Estimated by a model fitted to DFT

ML-estimated r2SCAN predicts that diffusion of interstitial vanadium in α-quartz GeO₂ (q = +1) has a migration barrier of 0.95 eV.
estimated r2SCAN gives As_i in charge state -1 in SnO2 (space group P42/mnm) (rutile) an energy barrier for diffusion (excluding formation) of 0.8 eV.
ML-estimated HSE06 predicts that a molybdenum atom occupying a gallium site next to a sodium atom at an interstitial site in β-Ga2O3 (space group C2/m) has a binding energy of the pair in charge state +4 of -1.04 eV.
ML-predicted HSE06 gives K occupying one In site and an interstitial Mn atom on neighbouring sites in bixbyite In2O3 (space group Ia-3) a binding energy associated with K_In(-2) + Mn_i(+3) → K_In–Mn_i(+1) of 2.98 eV.
surrogate r²SCAN predicts that vanadium migration by the interstitial mechanism in HfO2 (space group P21/c) (monoclinic, charge +2) has a migration barrier of 2.95 eV.
estimated HSE06 gives Sn on Al's site next to Zr on Al's site in wurtzite AlN a binding energy (positive if they attract) (between neutral defects) of 1.44 eV.
surrogate r2SCAN gives niobium hopping via vacancies in ZnSe (space group F-43m) (zinc-blende, on Zn's site, paired with a vacancy of Zn, charge +1) a migration energy of 1.69 eV.
ML-predicted HSE06 predicts that a nearest-neighbor pair of a Si_Al substitution and a Fe_Al substitution in α-Al2O3 (space group R-3c) has a E_B (neutral) of 4.03 eV.